About these data: all values are estimated by a machine-learned model of the named method and are neither calculated nor measured. Some random noise has been added.

Turning to Bi on the Si sublattice at the interface of Ta2Si (CuAl2 type) on SiGe(001) (remark: an idealized interface), the ML-estimated r2SCAN interfacial segregation energy amounts to -0.89 eV.
Q: What is the ML-estimated HSE06 interstitial trapping energy (energy before capture minus energy after, neutral charge states throughout) for an interstitial F atom bound to a dopant-vacancy complex of composition Ga2V in germanium? A: 2.7 eV.
We report the ML-estimated HSE06 binding energy (cost of moving the two defects far apart, all species neutral) for a defect pair in Al2O3 (C2/m) with the Si_O substitutional defect next to one Ta atom in place of a host Al atom as 2.8 eV.
We report the ML-estimated HSE06 pair dissociation energy (energy needed to split the neutral pair into isolated neutral defects) for the nearest-neighbour pair of the N_i defect and an extra Al atom between lattice sites in Si (Fd-3m) as 2.67 eV.
The short answer is that the ML-estimated HSE06 pair binding energy (energy of the isolated neutral defects minus that of the neutral pair) for Si2N2O containing an extra Fe atom between lattice sites and a single Au atom replacing N as nearest neighbours is 3.5 eV.
The ML-estimated HSE06 result for the neutral binding energy (referenced to the two isolated neutral defects, positive if pairing is favoured) of a single Ta interstitial and the O_i defect side by side in rhombohedral LaAlO3 is 5.0 eV.
When the Cu interstitial attached to a monovacancy with four Bi substituted in its first shell in germanium is treated with ML-estimated HSE06, the interstitial binding energy (relative to the existing neutral cluster and a distant neutral interstitial, positive if bound) is 0.7 eV.
Based on ML-estimated r2SCAN, the best-site segregation energy for Te at a site normally held by Si at the buried interface of Rh2Sb-covered Si(110) (remark: an idealized interface) is estimated at about -1.6 eV.
Checked the ML-estimated r2SCAN relaxed work of separation (cost per unit area of detaching the film, with the impurity on the more favourable face) for an interface holding Mn at 0.43 monolayer coverage between Pb(111) and Nb-ended NbB2(0001) (aluminium diboride structure) (remark: not checked against measurements) and got 2.5 J/m².
